Surrogate-model predictions

monoclinic ZrO2 (space group P21/c), In on Zr's site next to Nb on Zr's site; surrogate HSE06 hybrid DFT; E<sub>b</sub> (neutral pair from neutral constituents, positive = bound): 3.5 eV
alpha-quartz SiO2 (space group P3221), P on Si's site next to Y on Si's site; ML-HSE06 hybrid DFT; E<sub>b</sub> ((P<sub>Si</sub>–Y<sub>Si</sub>)<sup>+</sup> formed from P<sub>Si</sub><sup>+</sup> + Y<sub>Si</sub><sup>0</sup>, positive = bound): 0.85 eV
o-HfO<sub>2</sub> (space group Pca2<sub>1</sub>), Mo<sub>Hf</sub>–H<sub>i</sub>; estimated HSE06 hybrid DFT; E<sub>b</sub> ((Mo<sub>Hf</sub>–H<sub>i</sub>)<sup>5-</sup> formed from Mo<sub>Hf</sub><sup>4-</sup> + H<sub>i</sub><sup>-</sup>, positive = bound): 0.02 eV
4H-SiC, Co<sub>i</sub>–N<sub>i</sub>; ML-predicted HSE06 hybrid DFT; E<sub>b</sub> ((Co<sub>i</sub>–N<sub>i</sub>)<sup>+</sup> formed from Co<sub>i</sub><sup>+</sup> + N<sub>i</sub><sup>0</sup>, positive = bound): 1.35 eV
rutile TiO<sub>2</sub> (space group P4<sub>2</sub>/mnm), As<sub>O</sub>–Mg<sub>Ti</sub>; ML-predicted HSE06 hybrid DFT; E<sub>b</sub> (neutral pair from neutral constituents, positive = bound): 3.42 eV
c-In<sub>2</sub>O<sub>3</sub>, Be<sub>In</sub>–F<sub>i</sub>; ML-estimated HSE06 hybrid DFT; E<sub>b</sub> ((Be<sub>In</sub>–F<sub>i</sub>)<sup>0</sup> formed from Be<sub>In</sub><sup>0</sup> + F<sub>i</sub><sup>0</sup>, positive = bound): 0.97 eV
MgO, As<sub>O</sub>–Li<sub>Mg</sub>; ML-predicted HSE06 hybrid DFT; E<sub>b</sub> (neutral pair from neutral constituents, positive = bound): 2.92 eV
wurtzite GaN (space group P63mc), Ca on Ga's site next to interstitial K; estimated HSE06 hybrid DFT; E<sub>b</sub> ((Ca<sub>Ga</sub>–K<sub>i</sub>)<sup>+</sup> formed from Ca<sub>Ga</sub><sup>0</sup> + K<sub>i</sub><sup>+</sup>, positive = bound): 0.36 eV
zincblende SiGe, C<sub>Si</sub>–Pd<sub>Si</sub>, an ordered alloy; ML-estimated HSE06 hybrid DFT; E<sub>b</sub> ((C<sub>Si</sub>–Pd<sub>Si</sub>)<sup>-</sup> formed from C<sub>Si</sub><sup>0</sup> + Pd<sub>Si</sub><sup>-</sup>, positive = bound): 0.21 eV
corundum (Al<sub>2</sub>O<sub>3</sub>), C<sub>Al</sub>–Cu<sub>i</sub>; estimated HSE06 hybrid DFT; E<sub>b</sub> ((C<sub>Al</sub>–Cu<sub>i</sub>)<sup>+</sup> formed from C<sub>Al</sub><sup>0</sup> + Cu<sub>i</sub><sup>+</sup>, positive = bound): 1.94 eV
alpha-SnO, S<sub>O</sub>–F<sub>i</sub>; ML-estimated HSE06 hybrid DFT; E<sub>b</sub> ((S<sub>O</sub>–F<sub>i</sub>)<sup>+</sup> formed from S<sub>O</sub><sup>0</sup> + F<sub>i</sub><sup>+</sup>, positive = bound): 0.42 eV
AlN, Hf<sub>Al</sub>–Ta<sub>Al</sub>; surrogate HSE06 hybrid DFT; E<sub>b</sub> (E<sub>F</sub> at the CBM, positive = bound): 1.5 eV
A-type La<sub>2</sub>O<sub>3</sub>, Ba<sub>La</sub>–C<sub>O</sub>; estimated HSE06 hybrid DFT; E<sub>b</sub> ((Ba<sub>La</sub>–C<sub>O</sub>)<sup>-</sup> formed from Ba<sub>La</sub><sup>-</sup> + C<sub>O</sub><sup>0</sup>, positive = bound): 0.26 eV
GaP, F<sub>P</sub>–S<sub>P</sub>; ML-predicted HSE06 hybrid DFT; E<sub>b</sub> ((F<sub>P</sub>–S<sub>P</sub>)<sup>-</sup> formed from F<sub>P</sub><sup>2-</sup> + S<sub>P</sub><sup>+</sup>, positive = bound): 1.25 eV
HfZrO4 (space group Pc), Al on Hf's site next to I on O's site, an ordered alloy; surrogate HSE06 hybrid DFT; E<sub>b</sub> (E<sub>F</sub> at the CBM, positive = bound): 1.04 eV
C (space group Fd-3m), In on C's site next to S on C's site; ML-predicted HSE06 hybrid DFT; E<sub>b</sub> ((In<sub>C</sub>–S<sub>C</sub>)<sup>+</sup> formed from In<sub>C</sub><sup>-</sup> + S<sub>C</sub><sup>2+</sup>, positive = bound): 2.82 eV
CuAu-I ordered InGaAs<sub>2</sub>, H<sub>i</sub>–K<sub>i</sub>, an ordered alloy; ML-HSE06 hybrid DFT; E<sub>b</sub> (E<sub>F</sub> at midgap, positive = bound): -0.2 eV
GaSb, Hf<sub>Ga</sub>–Zn<sub>Ga</sub>; estimated HSE06 hybrid DFT; E<sub>b</sub> ((Hf<sub>Ga</sub>–Zn<sub>Ga</sub>)<sup>0</sup> formed from Hf<sub>Ga</sub><sup>+</sup> + Zn<sub>Ga</sub><sup>-</sup>, positive = bound): 0.25 eV
HfSiO4 (space group I41/amd), Sn on Hf's site next to interstitial Ni; ML-predicted HSE06 hybrid DFT; E<sub>b</sub> ((Sn<sub>Hf</sub>–Ni<sub>i</sub>)<sup>3+</sup> formed from Sn<sub>Hf</sub><sup>0</sup> + Ni<sub>i</sub><sup>3+</sup>, positive = bound): 0.1 eV
β-Ga2O3 (space group C2/m), Ca on Ga's site next to P on Ga's site; ML-predicted HSE06 hybrid DFT; E<sub>b</sub> (E<sub>F</sub> at the CBM, positive = bound): 0.42 eV
Si, Ag<sub>Si</sub>–O<sub>i</sub>; ML-estimated HSE06 hybrid DFT; E<sub>b</sub> ((Ag<sub>Si</sub>–O<sub>i</sub>)<sup>+</sup> formed from Ag<sub>Si</sub><sup>+</sup> + O<sub>i</sub><sup>0</sup>, positive = bound): 0.64 eV
Ge, Sb<sub>Ge</sub>–K<sub>i</sub>; surrogate HSE06 hybrid DFT; E<sub>b</sub> ((Sb<sub>Ge</sub>–K<sub>i</sub>)<sup>2+</sup> formed from Sb<sub>Ge</sub><sup>+</sup> + K<sub>i</sub><sup>+</sup>, positive = bound): -0.25 eV
h-BN, Hf<sub>B</sub>–O<sub>N</sub>; ML-predicted HSE06 hybrid DFT; E<sub>b</sub> ((Hf<sub>B</sub>–O<sub>N</sub>)<sup>-</sup> formed from Hf<sub>B</sub><sup>-</sup> + O<sub>N</sub><sup>0</sup>, positive = bound): 2.76 eV
2H-MoS<sub>2</sub> (space group P6<sub>3</sub>/mmc), N<sub>S</sub>–V<sub>Mo</sub>; ML-predicted HSE06 hybrid DFT; E<sub>b</sub> ((N<sub>S</sub>–V<sub>Mo</sub>)<sup>0</sup> formed from N<sub>S</sub><sup>0</sup> + V<sub>Mo</sub><sup>0</sup>, positive = bound): 0.45 eV